compound	space group	system	functional	remark	result
trigonal trimagnesium diantimonide	P$\bar{3}$m1, trigonal	$\mathrm{Pt_{Mg}}$	ML-r2SCAN+rVV10 with HSE06 band edges	further charges may be stable	trap level E$_{t}$ − E$_{v}$ (0/−1) 0.21 eV
GdC4N4·2H2O	R-3	-	ML-r2SCAN+U+rVV10	-	formation enthalpy -0.67 eV/atom
AlAsP (P content 25%)–AlGaAs (Al content 18.75%) heterointerface, pseudomorphic on AlAs$_{0.375}$P$_{0.625}$(001)	-	-	ML-HSE06 with spin–orbit coupling	this method failed a lab check	conduction band discontinuity ΔE$_{c}$ (positive if higher in Al$_{0.1875}$Ga$_{0.8125}$As) 0.37 eV
Al(100) (Fm$\bar{3}$m) contact on AlF$_{3}$(11$\bar{2}$0) (R$\bar{3}$c)	-	-	ML-r2SCAN+rVV10 with HSE06 band edges	this method failed a lab check	E$_{c}$ − E$_{F}$ at the interface 1.98 eV
monoclinic W$_{2}$Mo$_{2}$Cu$_{6}$Nd$_{3}$O$_{24}$	P2$_{1}$/c, monoclinic	-	ML-HSE06	4f levels left out	estimated band-gap energy 1.51 eV
ZnPtPdF6	P-31c	(10-12) surface, from the bulk band edges	ML-r2SCAN+U	-	E$_{vac}$ − E$_{VBM}$ 7.23 eV
solid solution of bromine in nickel at a temperature of 750 K	-	-	ML-r2SCAN	-	grain-boundary segregation free energy ΔG$_{seg}$ -1.24 eV
orthorhombic Pt$_{36}$Ni$_{12}$V$_{3}$TiSc$_{12}$	Pmm2, orthorhombic	-	ML-r2SCAN	-	bulk modulus B$_{0}$ 210 GPa
orthorhombic ordered GaSb$_{0.25}$P$_{0.75}$(105) surface	Pmn2$_{1}$, orthorhombic	from the bulk band edges	ML-HSE06	-	E$_{vac}$ − E$_{VBM}$ 5.22 eV
Mg2Si2As3P	C2	B on Si's site	ML-HSE06	further charges may be stable	trap level E$_{t}$ − E$_{v}$ (0/−1) 0.16 eV
Cu(111) on YF3(001) (β-YF3 structure)	-	-	ML-r2SCAN+rVV10	this method failed a lab check	work of separation 0.59 J/m²
tetragonal TiIr$_{2}$Ge	I4/mmm, tetragonal	-	ML-r2SCAN	-	formation enthalpy -0.68 eV/atom
cubic Sc$_{2}$Pd$_{3}$S$_{6}$	Im$\bar{3}$m, cubic	-	ML-r2SCAN+D4	-	bulk modulus B$_{0}$ 75 GPa
amorphous As46La28Sr26 oxide	-	-	ML-r2SCAN	a learned potential made the glass	estimated bandgap with tail states 3.80 eV
RuAl(110)/1L h-BN junction	-	-	ML-r2SCAN+rVV10	-	unrelaxed separation energy per unit area 0.40 J/m²
rhombohedral GaZnSc$_{3}$Hf(01$\bar{1}$2) surface	R3, rhombohedral	-	ML-r2SCAN+rVV10	-	vacuum work function 3.46 eV